Estimates for ideal, clean interfaces

Crystal, Theory, Remark, Ideal work of separation [J m-2]
P6₃/mmc SrAgP(10-10)/I-43m Li₃NbO₄(100) interface, ML-r2SCAN+rVV10, -, 0.52
Fm-3m CdF₂(110)/F-43m BN(110) interface, ML-r2SCAN+rVV10, -, 0.96
Pm-3m YPd₃(111)/P6₃/mmc Ti₃Al(0001) interface, ML-r2SCAN+rVV10, -, 3.92
P4/nmm TaMoN(001)/Pnma IrSi(101) interface, ML-r2SCAN+rVV10, -, 1.8
Pbcn W₂C(010)/P6₃/mmc Ti₂InN(0001) interface, ML-r2SCAN+rVV10, -, 5.3
C2/m TiO(20-1)/P4₂/mnm MgH₂(110) interface, ML-r2SCAN+rVV10, this method failed a lab check: work of separation, 1.05
P4132 Ta3Al2C(100) on Pm-3m FeNi3(100), ML-r2SCAN+rVV10, -, 4.6
P63/mmc Tm(0001) on F-43m ZnTe(100), ML-r2SCAN+rVV10, this method failed a lab check: work of separation, 2.02
Im-3m Mo(111)/Fm-3m CaF₂(110) interface, ML-r2SCAN+rVV10, this method failed a lab check: work of separation, 1.08
Co2Si-structured Ni₂Si(210) covered by Ga(010), ML-r2SCAN+rVV10, "this method has passed no lab check, and failed one on pairs that react", 2.66
wolframite-structured InTaO₄(010) covered by Na(110), ML-r2SCAN+rVV10, this method failed a lab check: a work of adhesion's change between two substrates, 1.58
P63/mmc Ti3Al(10-10) on Fd-3m Co3O4(100), ML-r2SCAN+rVV10, this method failed a lab check: work of separation, 6.29
P6₄22 TaSi₂(0001)/P-42₁m BaS₃(100) interface, ML-r2SCAN+rVV10, this method failed a lab check: work of separation, 1.78
I4mm Pb₂ZrTiO₆(100) [perovskite (110)]/R-3m NaInS₂(10-14) interface, ML-r2SCAN+rVV10, -, 0.76
Pnnm Zr₂Se(100)/Pm-3m VRh₃(110) interface, ML-r2SCAN+rVV10, -, 3.1
R-3 ScCl₃(0001)/Fm-3m ZrO₂(111) interface, ML-r2SCAN+rVV10, -, 0.33
Pa-3 PdAs₂(110)/P4₁2₁2 SiO₂(100) interface, ML-r2SCAN+rVV10, this method failed a lab check: work of separation, 1.45
P6₃/mmc Ti(0001)/Fm-3m Cs₂PbCl₆(100) interface, ML-r2SCAN+rVV10, this method failed a lab check: work of separation, 0.68
rock salt-structured NbC(110) covered by AgMg(110), ML-r2SCAN+rVV10, "this method has passed no lab check, and failed one on pairs that react", 2.6
P6₃/mmc TaS₂(0001)/Fm-3m NiO(100) interface, ML-r2SCAN+rVV10, this method failed a lab check: work of separation, 1.02
Pbcn AlTaO₄(010)/R-3m AgInO₂(11-20) interface, ML-r2SCAN+rVV10, -, 1.11
P4/mmm TiAl(110) on P63/mmc InGaO3(0001), ML-r2SCAN+rVV10, this method failed a lab check: work of separation, 2.53
Fm-3m Ca(110)/P2₁/c MoO₂(010) interface, ML-r2SCAN+rVV10, -, 2.57
I4₁/amd Sn(100)/P6₃/mcm Ti₅Si₃(0001) interface, ML-r2SCAN+rVV10, -, 2.33
rock salt-structured TaC(001) covered by V(110), ML-r2SCAN+rVV10, "this method has passed no lab check, and failed one on pairs that react", 4.32
P2/c YTaO₄(010)/I222 Ag₂BaSnSe₄(001) interface, ML-r2SCAN+rVV10, -, 0.61
P-62m Pd₂Si(10-10)/P6/mmm TaB₂(0001) interface, ML-r2SCAN+rVV10, -, 4.09
Pnma SrH₂(100)/Pnma SrCaGe(100) interface, ML-r2SCAN+rVV10, -, 0.53
C2/c Al₂Ge₂O₇(100)/Pnma LaBO₃(101) interface, ML-r2SCAN+rVV10, -, 0.76
Pm-3m PdCu₃(100)/Pm-3n V₃Si(100) interface, ML-r2SCAN+rVV10, -, 3.8
Fm-3m K2O(111) on Cmce P(010), ML-r2SCAN+rVV10, -, 0.35
P4/mbm Hf₃Ge₂(110)/P-42₁c Pd₄Se(001) interface, ML-r2SCAN+rVV10, -, 5.08